* CaW3O10 (space group P21/c), neutral Ca vacancy, Ca-rich: ML-r²SCAN ΔE_f 11.27 eV
* hexagonal FeAl6Ge2 (space group No. 189): ML-r²SCAN (remark: without LO-TO splitting) highest Γ-point phonon frequency 369 cm^-1
* CaBr2·6H2O (space group P321), Te on Br's site: ML-DD-RSH-CAM (remark: further charges may be stable) (0/-1) level relative to the valence band maximum 3.99 eV
* cubic CoNi3Si8(110) slab (space group No. 221): an ML model of the study of adsorption in HSE06+D4 (starting from r²SCAN's structures) adsorption energy of hydrogen from HSE06 with the D4 dispersion correction -0.32 eV
* ZnGa2O4(110) (Fd-3m) deposited on Sb2Te2Se(0001) (R-3m): ML-r²SCAN+rVV10 (remark: this method failed a lab check) work per unit area to separate the interface into two free surfaces 0.37 J m-2
* rhombohedral Hf6TiB3Pt9(01-12) slab (space group No. 166): ML-r²SCAN workfunction 4.33 eV
* Er2TiBeB4SeS11 (space group C2/c): ML-HSE06 (remark: 4f levels left out) predicted band gap E_g 1.44 eV
* Ca0.5Sr0.5TiO3/LaGaO3 heterojunction, pseudomorphic on SrTiO3(001): an ML model of a dielectric-dependent hybrid with spin–orbit coupling (remark: this method failed a lab check) valence band step from LaGaO3 to Sr0.5Ca0.5TiO3 0.30 eV
* Pm-3m LaZn(110) on Fm-3m Mg2Sn(110): ML-r²SCAN+rVV10 with HSE06 band edges (remark: this method failed a lab check) n-type SBH 0.02 eV
* orthorhombic PbLuCuSe3 (space group No. 63), Co replacing Pb: ML-HSE06 (remark: further charges may be stable) (+1/0) level relative to the valence band maximum 0.01 eV
* orthorhombic Ag5AlO4 (space group No. 61), N replacing O: ML-r²SCAN with HSE06 band edges (remark: further charges may be stable) (0/-1) level relative to the valence band maximum 1.24 eV
* amorphous Al0.6Hf0.4O1.11N0.39: ML-r²SCAN (remark: a learned potential made the glass) static dielectric constant 14.2
* triclinic Ba2Mg2PtO6 (space group No. 2): ML-r²SCAN hole effective mass m_p* 2.99 mₑ
* rhombohedral La2Ti4B2Pd10Au3 (space group No. 166): ML-r²SCAN predicted band gap E_g 0.00 eV
* cubic cesium phosphate (space group No. 198): ML-HSE06 predicted band gap E_g 5.42 eV
* Cu2Sb/BP(110) contact: ML-r²SCAN interface energy E_int 1.61 J m-2